Every entry in this file is a machine-learned estimate of what the listed functional would return, not a calculated or measured result. Some random noise has been added.

Result for Pb(111)/RuB2(110) (ruthenium diboride structure) with an amount of S equivalent to 0.60 ML between film and substrate (remark: not checked against measurements), ML-estimated r2SCAN level, impurity-modified work of separation: 0.5 J/m2.
For the interfacial work of separation (both surfaces relaxed, impurity retained by the one that binds it more strongly) for a layer of RuAl(110) on a substrate of CrB-type NbB(111) with O at a coverage of 0.40 ML sandwiched between them (remark: not checked against measurements), the ML-estimated r2SCAN value is about 2.4 J/m2.
For RuAl(110) on ζ-Fe2N-type Mo2C(111) with a sheet density of 4.1e14 F atoms per cm² between them (remark: not checked against measurements), the ML-estimated r2SCAN relaxed work of separation is 1.8 J/m².
In the ML-estimated r2SCAN+rVV10 description of a film of Y(0001) on Ta-ended Ta2B(001) (CuAl2 structure) with Mn at 12.0 atoms per nm² at the interface (remark: this method has passed no lab check, and failed one on pairs that react), the relaxed work of adhesion is 3.89 J/m².
The ML-estimated r2SCAN data give the relaxed work of separation (cost per unit area of detaching the film, with the impurity on the more favourable face) for Pb(001) bonded to LiNbO3(11-20) (lithium niobate structure) with Mg at 12.2 atoms per nm² in between (remark: not checked against measurements) as about 1.1 J/m².
Next is Pd(001) on RuO2(100) (rutile structure) with 8.4 atoms/nm² of Mn between them (remark: not checked against measurements), where ML-estimated r2SCAN puts the relaxed separation work (lower of the values for leaving the impurity on the film or on the substrate) at 2.0 J/m2.
The ML-estimated r2SCAN+rVV10 number for the interfacial work of separation of the TiN(001)/lithium niobate-type LiTaO3(11-20) interface with 4.9e14 atoms/cm² of Mg (remark: this method failed a lab check: a work of adhesion's change between two substrates) is 1.2 J/m2.
Within the ML-estimated r2SCAN+rVV10 approximation, the work of separation (relaxed separated slabs minus the joined interface, per unit area, with the impurity on its preferred side) for the interface between W(110) and TiC(001) (rock salt structure) containing 9.5 atoms/nm² of N (remark: this method has passed no lab check, and failed one on pairs that react) takes the value 1.9 J/m2.
The ML-estimated r2SCAN+rVV10 data give the work of adhesion (energy per area to part the interface into relaxed surfaces, leaving the impurity where the energy is lower) for NiAl(110) deposited over 8.6 atoms of Cl per square nanometre on rock salt-type TaN(110) (remark: this method has passed no lab check, and failed one on pairs that react) as 0.79 J/m².
